{"compound": "ThScCu4", "space_group": "F-43m", "method": "ML-DFT (r2SCAN)", "ε2^inter(0.75 eV)": 62}
{"compound": "AuYTc2Si2", "space_group": "P4mm", "method": "ML-DFT (r2SCAN)", "ε2^inter(0.75 eV)": 33}
{"compound": "CaYBIrN3", "space_group": "Pmn2_1", "method": "ML-DFT (r2SCAN)", "ε2^inter(0.75 eV)": 7}
{"compound": "Ta5W4Cr", "space_group": "P4/mmm", "method": "ML-DFT (r2SCAN)", "ε2^inter(0.75 eV)": 33}
{"compound": "Mg3Al4In", "space_group": "I4/mmm", "method": "ML-DFT (r2SCAN)", "ε2^inter(0.75 eV)": 71}
{"compound": "MoNiY2", "space_group": "I4/mmm", "method": "ML-DFT (r2SCAN)", "ε2^inter(0.75 eV)": 48}
{"compound": "Y2PdLu", "space_group": "P2_1/m", "method": "ML-DFT (r2SCAN)", "ε2^inter(0.75 eV)": 42}
{"compound": "Ba2Ni3PdSb4", "space_group": "P-4m2", "method": "ML-DFT (r2SCAN)", "ε2^inter(0.75 eV)": 35}
{"compound": "Ni5Ge7", "space_group": "I4mm", "method": "ML-DFT (r2SCAN)", "ε2^inter(0.75 eV)": 53}
{"compound": "Mg7Y2", "space_group": "P-31m", "method": "ML-DFT (r2SCAN)", "ε2^inter(0.75 eV)": 63}
{"compound": "Ti6Ga5Al", "space_group": "Immm", "method": "ML-DFT (r2SCAN)", "ε2^inter(0.75 eV)": 20}
{"compound": "CaLaMg2", "space_group": "P4/mmm", "method": "ML-DFT (r2SCAN)", "ε2^inter(0.75 eV)": 43}
{"compound": "CaPd2ZnGa2", "space_group": "P-3m1", "method": "ML-DFT (r2SCAN)", "ε2^inter(0.75 eV)": 30}
{"compound": "V6BaAl12", "space_group": "R-3", "method": "ML-DFT (r2SCAN)", "ε2^inter(0.75 eV)": 42}
{"compound": "Zn11In2B2Pt7", "space_group": "C222", "method": "ML-DFT (r2SCAN)", "ε2^inter(0.75 eV)": 49}
{"compound": "V6Mo5Ge", "space_group": "Immm", "method": "ML-DFT (r2SCAN)", "ε2^inter(0.75 eV)": 81}